crystal, functional, remark, valence band lineup (film measured from the substrate) [eV]
F-43m TaRuSb (110) grown on F-43m AlP (110), ML-r2SCAN+rVV10 with HSE06 band edges, -, 1.03
I41/amd SrCu2O2 (100) grown on Fm-3m CaO (100), ML-r2SCAN+rVV10 with HSE06 band edges, -, 1.23
Fm-3m CaS (100) grown on Pa-3 PtP2 (110), ML-r2SCAN+rVV10 with HSE06 band edges, -, -0.99
P63/mmc BN(0001) on Fd-3m ZnFe2O4(100), ML-r2SCAN+rVV10 with HSE06 band edges, -, 0.93
Fm-3m BaO (100) grown on Fm-3m SnTe (110), ML-r2SCAN+rVV10 with HSE06 band edges, -, -1.83
R-3c Fe2O3 (0001) grown on P63/mmc Li3P (10-10), ML-r2SCAN+rVV10 with HSE06 band edges, -, -1.77
P4/nmm NdOBr(001) on P42/mnm TiO2(100), ML-r2SCAN+rVV10 with HSE06 band edges, 4f levels left out, 0.64
P63mc PbI2 (0001) [4H polytype] grown on C2/m NiPS3 (001), ML-r2SCAN+rVV10 with HSE06 band edges, -, 0.23
I41/a CaWO4 (001) grown on Pnma GeSe (001), ML-r2SCAN+rVV10 with HSE06 band edges, -, -3.52
R-3c GaF3 (0001) grown on Fm-3m PbTe (111), ML-r2SCAN+rVV10 with HSE06 band edges, -, -6.32
Fm-3m RbBr (110) grown on Fd-3m Si (100), ML-r2SCAN+rVV10 with HSE06 band edges, -, -3.31
P-3m1 SrMg2Sb2 (0001) grown on Pnma SrCaGe (001), ML-r2SCAN+rVV10 with HSE06 band edges, -, -0.63